MgGeSiO5 (space group Pnnm) / ML-r²SCAN+rVV10 / heat of formation: -2.6 eV atom⁻¹